Estimated by a model fitted to DFT

crystal  functional  remark  interfacial work of separation [J/m^2]
TaAs (103) on Ir (110)  surrogate r2SCAN+rVV10  -  3.89
tetragonal YSi2 (103) on Ru (0001)  surrogate r2SCAN+rVV10  -  3.73
Co2FeAl (111) on AlGaN2 (010) [wurtzite (10-10)]  surrogate r2SCAN+rVV10  this method failed a lab check: work of separation  2.3
FePt (100) on NaN3 (01-12)  surrogate r2SCAN+rVV10  this method failed a lab check: work of separation  1.5
In (110) on rhombohedral GeTe (11-20)  surrogate r2SCAN+rVV10  this method failed a lab check: work of separation  0.75
Cu3Sn (021) on Al (100)  surrogate r2SCAN+rVV10  -  2.12
NaLuS2 (10-14) on AlP (110)  surrogate r2SCAN+rVV10  -  0.86
Pb (100) on Cu2CdGeTe4 (001)  surrogate r2SCAN+rVV10  this method failed a lab check: work of separation  0.59
YSe (100) on Sr3Sn2O7 (100)  surrogate r2SCAN+rVV10  this method failed a lab check: work of separation  1.66
tetragonal HfO2 (100) on PbSb2O6 (10-11)  surrogate r2SCAN+rVV10  -  1.72
Pm-3m ErMg(111) on Fd-3m LuRh2(111)  surrogate r2SCAN+rVV10  -  4.24
LuPd (110) on PrH2 (111)  surrogate r2SCAN+rVV10  -  1.54